Estimated by a model fitted to DFT

formula, case, method, binding energy of the complex (positive = bound) for (Ni_i–Ni_i)^•• formed from Ni_i^• + Ni_i^• [eV]
indium phosphide, interstitial Ni neighboring interstitial Ni, surrogate HSE06, 0.16